Predictions of a model fitted to DFT for possibly hypothetical materials.

Within ML-r²SCAN, the (0001) surface of BaSr2O3 (barium strontium oxide) in P-3m1, #164 is found to have a surface energy of 0.9 J/m2. Cs3Sb6N11 in P4132, #213 (T = 300 K) was studied in ML-r²SCAN, where its isotopically pure lattice thermal conductivity equals 1.7 W/(m K).